Surrogate-model predictions

cubic LiTl(111) covered by tetragonal Hf3Si2(100)
functional: ML-predicted r²SCAN+rVV10
work of separation: 2 J/m²

rhombohedral YI3(0001) covered by orthorhombic Y4C5(010)
functional: ML-predicted r²SCAN+rVV10
remark: this method failed a lab check: work of separation
work of separation: 0.5 J/m²

cubic BeTe(111)A covered by hexagonal Hf5Al3N(0001)
functional: ML-predicted r²SCAN+rVV10
remark: this method failed a lab check: work of separation
work of separation: 2.5 J/m²

P4/mmm NbRu(101) on R-3m PtCoO2(01-12)
functional: ML-predicted r²SCAN+rVV10
work of separation: 3.7 J/m²

orthorhombic BiGaO3(001) covered by hexagonal ZrTe(10-10)
functional: ML-predicted r²SCAN+rVV10
remark: this method failed a lab check: work of separation
work of separation: 0.3 J/m²

cubic GaSb(100) covered by orthorhombic Ag3Sn(001)
functional: ML-predicted r²SCAN+rVV10
remark: this method failed a lab check: work of separation
work of separation: 0.9 J/m²

cubic NbN(100) covered by cubic V3Sb(100)
functional: ML-predicted r²SCAN+rVV10
work of separation: 3 J/m²

orthorhombic Sc2Te3(001) covered by cubic RbH(110)
functional: ML-predicted r²SCAN+rVV10
work of separation: 0.9 J/m²

Cmc21 Si2N2O(100) on Pnma YAlO3(001)
functional: ML-predicted r²SCAN+rVV10
work of separation: 3.7 J/m²

orthorhombic Zr3AlN(010) covered by cubic Pt(100)
functional: ML-predicted r²SCAN+rVV10
work of separation: 6.2 J/m²

orthorhombic RbO(013) covered by hexagonal Y5Si3(10-10)
functional: ML-predicted r²SCAN+rVV10
remark: this method failed a lab check: work of separation
work of separation: 0.3 J/m²

monoclinic Ga2O3(100) covered by orthorhombic BaSiO3(001)
functional: ML-predicted r²SCAN+rVV10
work of separation: 1.1 J/m²

cubic TiW(110) [bcc (110)] covered by tetragonal Ta5Si3(110)
functional: ML-predicted r²SCAN+rVV10
work of separation: 4.9 J/m²

hexagonal Ti2AlC(0001) covered by cubic Cu3Au(111)
functional: ML-predicted r²SCAN+rVV10
work of separation: 4.1 J/m²

orthorhombic V3B4(110) covered by cubic ScPd3(100)
functional: ML-predicted r²SCAN+rVV10
work of separation: 3.6 J/m²

Pnma TiSi(210) on P213 PdGa(100)
functional: ML-predicted r²SCAN+rVV10
work of separation: 2.5 J/m²

Pt(001) on B-ended ScB2(0001) (aluminium diboride structure)
functional: ML-predicted r²SCAN+rVV10
remark: this method has passed no lab check, and failed one on pairs that react
work of separation: 5.1 J/m²

Pm-3m ScRh3(100) on Pnma IrGe(011)
functional: ML-predicted r²SCAN+rVV10
work of separation: 3.5 J/m²

I4/mmm In(101) on Pnma Fe3C(110)
functional: ML-predicted r²SCAN+rVV10
work of separation: 2.1 J/m²

orthorhombic PdSi(101) covered by cubic V3Si(100)
functional: ML-predicted r²SCAN+rVV10
work of separation: 3.5 J/m²

cubic SrMg(110) covered by hexagonal LaGa2(10-12)
functional: ML-predicted r²SCAN+rVV10
work of separation: 1.6 J/m²

rhombohedral SrSn2As2(0001) covered by cubic CoSi(111)
functional: ML-predicted r²SCAN+rVV10
work of separation: 1.6 J/m²

BaWO4(101) (scheelite structure) covered by Cd(0001)
functional: ML-predicted r²SCAN+rVV10
remark: this method failed a lab check: a work of adhesion's change between two substrates
work of separation: 0.4 J/m²

trigonal Ag2BaS2(10-11) covered by tetragonal Nb4O5(101)
functional: ML-predicted r²SCAN+rVV10
remark: this method failed a lab check: work of separation
work of separation: 1.7 J/m²